# Approximate values from a learned model for materials that may not exist (not first-principles results)

[ML-DFT (r2SCAN)] cubic AuP₂ (space group Fm3̄m): resistivity at 300 K = 26.4 μΩ cm